None of the values below was calculated or measured; each is a machine-learned estimate of what the named method would yield. Some random noise has been added.

Method: ML-predicted r²SCAN; property: dopant segregation energy (positive if the dopant prefers the semiconductor interior to every interface site); structure: an interface between a-Sc0.9Al0.1O1.5 and Si (001) containing interstitial F (remark: an idealized interface; a learned potential made the glass); value: -2.3 eV.
If ML-predicted r²SCAN is used for interstitial Zr at the boundary between Ge (001) and a film of HfGe2 (C49) (remark: an idealized interface), the resulting dopant segregation energy (positive if the dopant prefers the semiconductor interior to every interface site) is -2.34 eV.
Based on ML-predicted r²SCAN, the segregation energy (minimum dopant energy over interface sites minus its energy within the semiconductor) for Sn occupying one Si site at the Si (001) face beneath a layer of Mo2B (relaxed from COD 1511240) (remark: an idealized interface) is estimated at -0.5 eV.
What does ML-predicted r²SCAN give for the segregation energy per atom (most stable interface position minus a position inside the semiconductor) of Ga on a host lattice site at the Ge (111) face beneath a layer of TaGe2 (remark: an idealized interface)? -0.46 eV.
What does ML-predicted r²SCAN give for the interfacial dopant segregation energy of an interstitial F atom where a-Ta0.7La0.3O2.2 meets Si (001) (remark: an idealized interface; a learned potential made the glass)? about -2.2 eV.
Based on ML-predicted r²SCAN, the interfacial segregation energy (energy at the preferred interface site, taking the semiconductor interior as zero) for the As_Si substitutional defect at the boundary between Si (110) and a film of IrSn2 (relaxed from COD 9009019) (remark: an idealized interface) is estimated at -0.5 eV.
The predicted interface segregation energy (lowest-energy interface site minus semiconductor bulk site) for the V3Ge/Si (110) interface with one vanadium atom in an interstitial position (remark: an idealized interface), using ML-predicted r²SCAN, is -2.51 eV.
Modelling a-Tm0.7Al0.3O0.91N0.39 on SiGe3 (001) with one F atom in an interstitial position at the interface (remark: an idealized interface; a learned potential made the glass) with ML-predicted r²SCAN, one finds that the segregation energy (energy change on moving the dopant from inside the semiconductor to its most stable interface site) is -1.87 eV.
